crystal; theory; remark; result
HgxZn1−xTe (x = 0.5625)/In0.375Al0.625As0.25Sb0.75, pseudomorphic on In0.25Al0.75Sb(001); ML-HSE06+SOC; this method failed a lab check; band offset CBM(In0.375Al0.625As0.25Sb0.75) − CBM(Hg0.5625Zn0.4375Te) 0.5 eV
AlAs0.625Sb0.375/AlAs0.5625P0.4375 on In0.25Ga0.75As(001); ML-HSE06+SOC; this method failed a lab check; band offset CBM(AlAs0.5625P0.4375) − CBM(AlAs0.625Sb0.375) -0.4 eV
Si1−xGex (x = 0.4375)/Ge1−xSnx (x = 0.03125), pseudomorphic on Si(110); ML-HSE06+SOC; this method failed a lab check; band offset CBM(Ge0.96875Sn0.03125) − CBM(Si0.5625Ge0.4375) 0.0 eV
Si1−xGex (x = 0.6875)/Si1−xGex (x = 0.625), pseudomorphic on Ge(001); ML-HSE06+SOC; this method failed a lab check; band offset CBM(Si0.375Ge0.625) − CBM(Si0.3125Ge0.6875) -0.1 eV
In0.1875Ga0.8125As0.625P0.375/In0.125Ga0.875As0.4375Sb0.5625 on GaAs(001); ML-HSE06+SOC; this method failed a lab check; band offset CBM(In0.125Ga0.875As0.4375Sb0.5625) − CBM(In0.1875Ga0.8125As0.625P0.375) 0.1 eV
In0.75Ga0.25As0.8125Sb0.1875/indium arsenide, pseudomorphic on GaSb(001); ML-HSE06+SOC; this method failed a lab check; band offset CBM(InAs) − CBM(In0.75Ga0.25As0.8125Sb0.1875) -0.1 eV
InAs0.1875P0.8125/AlAs0.375Sb0.625 on InP(001); ML-HSE06+SOC; this method failed a lab check; band offset CBM(AlAs0.375Sb0.625) − CBM(InAs0.1875P0.8125) 0.7 eV
AlAs1−xSbx (x = 0.875)/ZnxMg1−xTe (x = 0.75), pseudomorphic on InAs(001); ML-HSE06+SOC; this method failed a lab check; band offset CBM(Zn0.75Mg0.25Te) − CBM(AlAs0.125Sb0.875) 0.1 eV
InP1−xSbx (x = 0.4375)/indium arsenide, pseudomorphic on In0.125Al0.875Sb(001); ML-HSE06+SOC; this method failed a lab check; band offset CBM(InAs) − CBM(InP0.5625Sb0.4375) -0.5 eV
In0.625Ga0.375As0.25P0.75/In0.1875Al0.8125As0.75Sb0.25, pseudomorphic on GaAs(110); ML-HSE06+SOC; this method failed a lab check; band offset CBM(In0.1875Al0.8125As0.75Sb0.25) − CBM(In0.625Ga0.375As0.25P0.75) 0.0 eV
silicon/silicon, pseudomorphic on Zn0.375Cd0.625Se(001); ML-HSE06+SOC; this method failed a lab check; band offset CBM(second layer) − CBM(first layer) 0.0 eV
In0.875Al0.125Sb/In0.3125Al0.6875As0.5625Sb0.4375 on In0.5Al0.5Sb(001); ML-HSE06+SOC; this method failed a lab check; band offset CBM(In0.3125Al0.6875As0.5625Sb0.4375) − CBM(In0.875Al0.125Sb) 0.1 eV
ZnxCd1−xSe (x = 0.1875)/indium arsenide, pseudomorphic on InP(001); ML-HSE06+SOC; this method failed a lab check; band offset CBM(InAs) − CBM(Zn0.1875Cd0.8125Se) -0.3 eV
AlP1−xSbx (x = 0.4375)/AlAs1−xSbx (x = 0.4375), pseudomorphic on InP(001); ML-HSE06+SOC; this method failed a lab check; band offset CBM(AlAs0.5625Sb0.4375) − CBM(AlP0.5625Sb0.4375) 0.3 eV
AlxGa1−xSb (x = 0.0625)/In0.5Al0.5As0.5Sb0.5, pseudomorphic on InP(001); ML-HSE06+SOC; this method failed a lab check; band offset CBM(In0.5Al0.5As0.5Sb0.5) − CBM(Al0.0625Ga0.9375Sb) -0.1 eV
In0.1875Al0.0625Ga0.75As/AlxGa1−xP (x = 0.0625), pseudomorphic on GaAs(110); ML-HSE06+SOC; this method failed a lab check; band offset CBM(Al0.0625Ga0.9375P) − CBM(In0.1875Al0.0625Ga0.75As) 0.2 eV